Ta12Sb3Se2 (Cmmm) | ML-r2SCAN | estimated electronic band gap: 0.0 eV